Rough figures, taken from calculations and perturbed at random

approximate DFT (r2SCAN) gives In migration by the interstitial mechanism in WS2 (P63/mmc) (bulk 2H, charge +1) (remark: r2SCAN's barrier changed by -0.28 eV from the smaller supercell to the larger, so it may not be converged in the cell's size) a migration barrier within the (0 0 1) plane of 1.41 eV. approximate DFT (r2SCAN) predicts that H migration by the interstitial mechanism in TiC (Fm-3m) (rock-salt) has an E$_m$ (3D) of 0.39 eV. approximate DFT (r2SCAN) gives Li migration by the interstitial mechanism in HfO2 (Pca21) (polar orthorhombic, charge +1) a migration barrier height along [0 0 1] of 1.05 eV. approximate DFT (r2SCAN) gives interstitial S diffusion in N2 O1 Si2 (Cmc2$_1$, orthorhombic) (orthorhombic, net charge 0) a migration barrier height along [0 0 1] of 0.24 eV. approximate DFT (r2SCAN) predicts that vacancy-mediated Mg diffusion on the Al sublattice in Al1 N1 (net charge -4) (remark: The guest and the vacancy have formal charges of one sign, so they may repel, and be kept together only by the definition) has a migration barrier within the (0 0 1) plane of 2.39 eV. approximate hybrid DFT (HSE06) predicts that interstitial Ti diffusion in Se1 Zn1 (singly positive, unpaired electrons: 3) (remark: The search reached its limit of time before it had tried every likely hop, so a lower path is likelier than usual; If the spin changes on the way, to 1 unpaired electrons, the barrier in r2SCAN could be as low as 1.28 eV) has an E$_m$ (3D) of 1.4 eV. approximate DFT (r2SCAN) gives vacancy-mediated Pt diffusion on the Ag sublattice in Ag an E$_m$ (3D) of 1.41 eV. approximate hybrid DFT (HSE06) gives interstitial H diffusion in In1 P1 (singly positive) an E$_m$ (3D) of 0.87 eV.